Machine-learning estimates, not calculations

| Crystal | Functional | Remark | Interfacial work of separation [J/m²] |
|---|---|---|---|
| W$_{2}$C(101)/Mg(10$\bar{1}$1) interface | ML-r²SCAN+rVV10 | - | 2.99 |
| Ni$_{3}$S$_{2}$(10$\bar{1}$1)/Ta$_{2}$GaC(0001) interface | ML-r²SCAN+rVV10 | - | 3.68 |
| KO(010)/Ca$_{4}$P$_{2}$O(001) interface | ML-r²SCAN+rVV10 | - | 1.07 |
| Imm2 Cu2GeTe3(101) on I41/amd CaCrO4(100) | ML-r²SCAN+rVV10 | this method failed a lab check: work of separation | 0.58 |
| P63/mmc Cd(0001) on P2/c ScTaO4(010) | ML-r²SCAN+rVV10 | this method failed a lab check: work of separation | 0.52 |
| Pmmn TaNi3(010) on Fm-3m TiC(100) | ML-r²SCAN+rVV10 | - | 4.59 |
| AlSb(111)A/GeSb$_{2}$Te$_{4}$(0001) interface | ML-r²SCAN+rVV10 | - | 0.49 |
| Amm2 BaTiO3(010) on Ima2 Sr2In2O5(100) | ML-r²SCAN+rVV10 | - | 2.02 |
| film of Ba(110) on pseudobrookite-structured Ta$_{3}$N$_{5}$(110) | ML-r²SCAN+rVV10 | this method failed its lab check | 1.45 |
| NbIr(110)/HoRh(110) interface | ML-r²SCAN+rVV10 | - | 3.7 |
| Co$_{2}$B(211)/TaIr$_{3}$(110) interface | ML-r²SCAN+rVV10 | - | 4.82 |
| P63/mmc Re(0001) on P3121 GaAsO4(0001) | ML-r²SCAN+rVV10 | this method failed a lab check: work of separation | 1.99 |